Properties predicted by machine learning for real and hypothetical materials (not first-principles results)

Calculations on a pair of Ni_La and La_Ni antisite defects in LaNi3 [R-3m, #166] (charge: 0) with ML-DFT-r2SCAN yield a swap energy ΔE_swap for two nearby atoms of 3.31 eV. Calculations on a pair of B_Co and Co_B antisite defects in B4CoSc [Pbam, #55] (charge: 0) with ML-DFT-r2SCAN yield a swap energy ΔE_swap for two nearby atoms of 3.73 eV. With ML-DFT-r2SCAN, we obtain for a pair of Al_Ta and Ta_Al antisite defects in AlTa2 [P42/mnm, #136] (charge: 0) a swap energy ΔE_swap for two nearby atoms of 1.55 eV. Calculations on a pair of Sb_Tb and Tb_Sb antisite defects in LaO12Sb5Tb6 [I4/mmm, #139] (charge: 0) with ML-DFT-r2SCAN yield a swap energy ΔE_swap for two nearby atoms of 5.51 eV. With ML-DFT-r2SCAN, we obtain for a pair of Cu_Tl and Tl_Cu antisite defects in Cu6Tl5 [C2/c, #15] (charge: 0) a swap energy ΔE_swap for two nearby atoms of 0.92 eV. With ML-DFT-r2SCAN, we obtain for Gd and Os on each other's sites in Gd2Os [I4/mmm] (charge: 0) a swap energy ΔE_swap for two nearby atoms of 3.94 eV. With ML-DFT-r2SCAN, we obtain for a pair of B_Ta and Ta_B antisite defects in B16Cr3Nb3TaV [P4mm, #99] (charge: 0) a swap energy ΔE_swap for two nearby atoms of 6.41 eV. Calculations on a pair of Ba_Sb and Sb_Ba antisite defects in Ba3Sb2Se [Pbam, #55] (charge: 0) with ML-r²SCAN+rVV10 yield a swap energy ΔE_swap for two nearby atoms of 3.94 eV. With ML-r²SCAN+rVV10, we obtain for Mo and Te on each other's sites in TeMo3S8 [P-6m2] (charge: 0) a swap energy ΔE_swap for two nearby atoms of 4.22 eV. Calculations on a pair of Sr_Au and Au_Sr antisite defects in AsAuSr2 [Amm2, #38] (charge: 0) with ML-DFT-r2SCAN yield a swap energy ΔE_swap for two nearby atoms of 3.07 eV. With ML-DFT-r2SCAN, we obtain for a pair of Ga_Si and Si_Ga antisite defects in langasite-type barium tantalum gallium silicate (charge: 0) a swap energy ΔE_swap for two nearby atoms of 0.99 eV. Calculations on a pair of Cu_Ca and Ca_Cu antisite defects in Bi2Ca2Cu2O17P4 [P21/m, #11] (charge: 0) with ML-DFT-r2SCAN yield a swap energy ΔE_swap for two nearby atoms of 1.44 eV.